{"compound": "SrCaMgP2", "space_group": "Cmc21", "method": "ML-r²SCAN and r²SCAN+rVV10", "sub-gap reflectivity R": 0.21}
{"compound": "MnZn2H13C9O15", "space_group": "P-1", "method": "ML-r²SCAN+U+rVV10 and HSE06", "sub-gap reflectivity R": 0.056}
{"compound": "KSbCl6", "space_group": "R-3", "method": "ML-HSE06 hybrid DFT", "sub-gap reflectivity R": 0.067}
{"compound": "TcSi22O44(PO4)", "space_group": "C2", "method": "ML-PBEsol+U", "sub-gap reflectivity R": 0.053}